# Predictions of a model fitted to DFT for possibly hypothetical materials (not first-principles results)

[ML-hybrid DFT (HSE06)] Zn4B6O12S (I-43m), (100) surface, from the bulk band edges: IP = 8.88 eV
[ML-r2SCAN+rVV10] La5FeMg2 (No. 55): bulk modulus B = 32.0 GPa
[ML-r2SCAN+rVV10] C4H17B11 (P21/m): formation energy from the elements = -0.03 eV per atom
[ML-r2SCAN+rVV10] Zr3PtS (Cmcm): predicted band-gap energy = 0.00 eV
[ML-DFT (r2SCAN)] melt-quenched amorphous ZrLaOxNy (Zr:La = 96:4, O:N = 75:25) (remark: a learned potential made the glass): εs = 27.3
[ML-r2SCAN+rVV10] Pd2SiS4 (No. 129) (remark: without LO-TO splitting): highest-frequency Γ mode without LO–TO splitting = 573 1/cm
[ML-r2SCAN+D3] melt-quenched amorphous Ge0.1Sb0.47Te0.19S0.24 (remark: a learned potential made the glass): formation energy = -0.04 eV per atom
[ML-DFT (r2SCAN)] Mn3Si (No. 2), neutral vacant Si site, silicon chemical potential at its upper limit: formation energy E_f = 2.60 eV
[ML-r2SCAN with HSE06's shift] melt-quenched amorphous Ti0.11Te0.89 (remark: a learned potential made the glass; this method failed a lab check): predicted Tauc-plot optical bandgap = 0.61 eV
[ML-r2SCAN, quasi-harmonic to first order] Pt2CrGa (No. 216): mean linear thermal expansion coefficient at 300 K from r2SCAN = 12.4 ×10⁻⁶ K⁻¹
[an ML model of a dielectric-dependent hybrid with spin–orbit coupling] junction between KNbO3 and SrGeO3 grown on La0.5Y0.5Al0.25Lu0.75O3(001) (remark: this method failed a lab check): electron barrier from KNbO3 into SrGeO3 = -0.64 eV
[ML-DFT (r2SCAN)] TmMn12Be6 (R-3m): shear elastic modulus = 76 GPa